InGaP$_2$ (001)/Pd$_5$In$_3$ interface
functional: ML-r2SCAN with HSE06 band edges
remark: this method failed a lab check
electron barrier height: 0.95 eV

Ca5Ge3 on InAs(110)
functional: ML-r2SCAN with HSE06 band edges
remark: this method failed a lab check
electron barrier height: -0.49 eV

SiGe (001)/La$_3$In interface
functional: ML-r2SCAN with HSE06 band edges
remark: this method failed a lab check
electron barrier height: 0.30 eV

CdTe (001)/Mg$_2$Cu interface
functional: ML-r2SCAN with HSE06 band edges
remark: this method failed a lab check
electron barrier height: 0.04 eV

ZrNi on CdTe(110)
functional: ML-r2SCAN with HSE06 band edges
remark: this method failed a lab check
electron barrier height: -0.04 eV

N-terminated diamond (111)/ScAs interface
functional: ML-r2SCAN with HSE06 band edges
remark: this method failed a lab check
electron barrier height: 1.31 eV

diamond (001)/ScZn$_{12}$ interface
functional: ML-r2SCAN with HSE06 band edges
remark: this method failed a lab check
electron barrier height: 4.55 eV

Nb3In on GaN(0001)
functional: ML-r2SCAN with HSE06 band edges
remark: this method failed a lab check
electron barrier height: 0.65 eV